Read every value below as a machine-learned estimate of what the stated method would give, not as a calculation or measurement. Some random noise has been added.

Question: For substitutional Mg placed at the CoSi-on-Si(111) interface (remark: an idealized interface), what is the interface segregation energy (referenced to the dopant inside the semiconductor, negative if the best interface site attracts it) in surrogate r²SCAN? Answer: -3.1 eV.
We consider an extra Pd atom between lattice sites at the interface that Si(001) forms with VGe2 (CrSi2 type) (remark: an idealized interface), for which the surrogate r²SCAN segregation energy per atom (most stable interface position minus a position inside the semiconductor) is about -1.58 eV.
Our surrogate r²SCAN estimate of the interface segregation energy (lowest-energy interface site minus semiconductor bulk site) for amorphous La2O3 on Ge(001) with a single Na interstitial at the interface (remark: an idealized interface; a learned potential made the glass) is -2.6 eV.
What does surrogate r²SCAN give for the bulk-to-interface transfer energy (dopant energy at the best interface site minus that in the semiconductor) of O at an interstitial site where Nb2Se meets Si(001) (remark: an idealized interface)? -1.6 eV.
Next is PtIn2 on Ge(001) with substitutional Al on the Ge site at the interface (remark: an idealized interface), where surrogate r²SCAN puts the interface segregation energy at about -0.8 eV.
We consider Na at an interstitial site where amorphous Ba0.8La0.2O1.1 meets Si(001) (remark: an idealized interface; a learned potential made the glass), for which the surrogate r²SCAN segregation energy (energy change on moving the dopant from inside the semiconductor to its most stable interface site) is about -2.0 eV.
The interfacial segregation energy (energy at the preferred interface site, taking the semiconductor interior as zero) obtained with surrogate r²SCAN for substitutional Zn at the plane of contact between ScRh and SiGe(110) (remark: an idealized interface) is -1.2 eV.
The surrogate r²SCAN value of the interface segregation energy (referenced to the dopant inside the semiconductor, negative if the best interface site attracts it) for Mg occupying one Si site at the buried interface of Er5Si3-covered Si(111) (remark: an idealized interface) is -3.1 eV.
